Surrogate-model predictions for possibly hypothetical materials (not simulated directly).

With ML-r2SCAN with HSE06 band edges, we obtain for InAlP$_{2}$(001) with a LaCu$_{2}$ overlayer (remark: this method failed a lab check) an n-type Schottky barrier height of 0.75 eV. Calculations on ScB12 on 6H-SiC(000-1) with ML-r2SCAN with HSE06 band edges (remark: this method failed a lab check) yield an n-type Schottky barrier height of 1.68 eV.